# Values estimated by a neural network for real and hypothetical materials (not calculations)

According to ML-HSE, a calcium-on-yttrium antisite in Ca₂Y₂O₅ (C2/m, no. 12) (remark: further charges may be stable) has a charge-state transition level (0/−1) referenced to the VBM of 0.70 eV.